# Machine-learning estimates for possibly hypothetical materials

At the ML-r2SCAN+rVV10 level, BaMoO₃ (100) with a BaZrO₃ (100) overlayer shows a shortest interatomic distance across the interface of 2.05 Å.
According to ML-DFT-r2SCAN, Ca₃Y₃Mn₂Pd₁₂O₁₂ in C2 has a Debye characteristic temperature of 351 K.
At the ML-DFT-r2SCAN level, Dy₂InAg₃Pd₂Au₁₂ in R-3m shows a calculated density of 14.9 g cm⁻³.
At the ML-r2SCAN+U shifted to the HSE06 gap level, Li₃Co₃Ni₅Ag₂F₂₄ in C2/c shows a n(0) of 1.75.